Machine-learning estimates for real and hypothetical materials (not calculations):

Compound, Theory, Remark, Result
amorphous Al42Zr35Te23 oxide, ML-r2SCAN, a learned potential made the glass, DC dielectric constant 15
"amorphous HfSiOxNy (Hf:Si = 89:11, O:N = 50:50)", ML-r2SCAN with HSE06's shift, a learned potential made the glass; this method failed a lab check, predicted Tauc gap 3.3 eV